tetragonal CoNb<sub>2</sub>Pt (space group P4<sub>2</sub>/mmc)
functional: ML-r²SCAN
best-axis ρλ: 13 ×10⁻¹⁶ Ω m²

tetragonal Sr<sub>2</sub>SiIr<sub>4</sub>Sn<sub>3</sub> (space group P-4m2)
functional: ML-r²SCAN
best-axis ρλ: 15 ×10⁻¹⁶ Ω m²

monoclinic Y<sub>7</sub>Rh<sub>4</sub>Ir (space group Cm)
functional: ML-r²SCAN
best-axis ρλ: 22 ×10⁻¹⁶ Ω m²

hexagonal ZrMoGe (space group P6<sub>3</sub>/m)
functional: ML-r²SCAN
best-axis ρλ: 18 ×10⁻¹⁶ Ω m²

rhombohedral Pd<sub>2</sub>PtZn<sub>4</sub> (space group R-3m)
functional: ML-r²SCAN
best-axis ρλ: 10 ×10⁻¹⁶ Ω m²

monoclinic BaLa<sub>6</sub>Y<sub>13</sub>Mg<sub>5</sub>Ag<sub>9</sub> (space group Cm)
functional: ML-r²SCAN
best-axis ρλ: 28 ×10⁻¹⁶ Ω m²

monoclinic Ti<sub>5</sub>NTe<sub>5</sub> (space group C2/m)
functional: ML-r2SCAN+rVV10
best-axis ρλ: 27 ×10⁻¹⁶ Ω m²

ScCr2V (space group P4mm)
functional: ML-r²SCAN
best-axis ρλ: 14 ×10⁻¹⁶ Ω m²